Rough figures, taken from calculations and perturbed at random

formula, symmetry, case, theory, remark, "pairing energy (C_O^4+ + Ti_Hf^0 -> (C_O-Ti_Hf)^4+, positive means attraction) [eV]"
hafnium(IV) oxide, Pca2_1, complex formed by titanium incorporated on the hafnium sublattice and carbon incorporated on the oxygen sublattice (TiHf–CO), approximate HSE, the host may rearrange around C_O–Ti_Hf(+4); the host may rearrange around C_O(+4), 1.52